Surrogate-model predictions

[ML-estimated r2SCAN+rVV10] Ce(001) on RuO2(110) (rutile structure) (remark: this method has passed no lab check, and failed one on pairs that react): work of interfacial separation per unit area = 5.4 J/m²
[ML-estimated r2SCAN+rVV10] Fm-3m Rh(110) on R-3m RbTmS2(10-11) (remark: this method failed a lab check: work of separation): interface separation energy = 1.52 J/m²
[ML-estimated r2SCAN+rVV10] P63/mcm Hf5Si3(10-10) on Cmcm ScGe2(021): interface separation energy = 3.31 J/m²
[ML-estimated r2SCAN+rVV10] Nb₂C(0001) (anti-CdI2 type)/Na(110) interface (remark: this method has passed no lab check, and failed one on pairs that react): work of interfacial separation per unit area = 1.41 J/m²